Estimated by a model fitted to DFT

Nb on Hf's site next to interstitial Mn in monoclinic HfO2 was studied in ML-predicted HSE06, where its association energy for Nb_Hf(+1) + Mn_i(0) → Nb_Hf–Mn_i(+1) equals 0.34 eV. Within ML-estimated HSE06, Zn substituting for Zr next to one Mn atom in place of a host Zr atom in monoclinic ZrO2 (P21/c) is found to have a binding energy of the complex formed via Mn_Zr(+2) + Zn_Zr(+1) → Mn_Zr–Zn_Zr(+3) of 0.09 eV. Within ML-HSE06, a Mg_Si substitution next to Na at a Si site in α-quartz SiO2 (P3221) is found to have a charge-neutral pair binding energy of 4.11 eV. Within ML-estimated HSE06, a nearest-neighbor pair of interstitial Mn and a Ga atom occupying an Al site in zinc-blende AlAs is found to have a binding energy of the 0 complex of 0.09 eV. A complex of Sn at a site normally held by Ga and the Li interstitial at nearest-neighbour separation in wurtzite GaN was studied in ML-predicted HSE06, where its equilibrium binding energy at the conduction band's bottom equals -0.13 eV. Within surrogate HSE06, a N interstitial beside Ga on the Zn site in wurtzite ZnO (P63mc) is found to have a charge-neutral pair binding energy of 1.6 eV. Within estimated HSE06, the Cu_Al-Na_Al pair in α-Al2O3 is found to have an association energy for Cu_Al(0) + Na_Al(-1) → Cu_Al–Na_Al(-1) of 0.92 eV. The Al_B-P_B complex in bulk hexagonal BN was studied in ML-estimated HSE06, where its binding energy for E_F pinned at the valence band's top equals 0.33 eV.